Crystal; Symmetry; System; Method; Remark; Result
orthorhombic TiSi(210) covered by cubic ThTe(110), fit 2; -; -; ML-r2SCAN+rVV10; this method failed a lab check; work of separation 1.80 J/m²
amorphous SiO2/HfO2 with an oxide layer of 50% Y and 50% Zr; -; -; ML-r²SCAN; "a learned potential made the glass; this method failed a lab check; the HfO2 is largely crystalline"; Vth change -0.230 V
copper beryllium aluminum selenide (CuBeAlSe3); Cc; (010)-oriented surface; an ML model of the study of adsorption in HSE06 (starting from r2SCAN's structures); -; E_ads(H) from HSE06 0.80 eV
BiOCl monolayer on a CoSi2(111) electrode; -; -; ML-r2SCAN+rVV10 with HSE06 band edges; this method failed a lab check; ΦBn 0.24 eV
strontium monosulfide (SrS); Fm-3m; native S interstitial; ML-HSE06; further charges may be stable; (+/0) donor level above the valence band 0.30 eV
MnB2O4; Fd-3m; -; ML-PBEsol+U; -; static k value 9.2
sodium titanium phosphide (Na2TiP2); Ibam; In at the P position, in the growth that favours it most; ML-r2SCAN+rVV10 with HSE06 band edges; further charges may be stable; E_form (EF at midgap) 2.03 eV
AlN(000-1)–NbAl3 interface; -; -; ML-r2SCAN with HSE06 band edges; this method failed a lab check; ΦBn 1.71 eV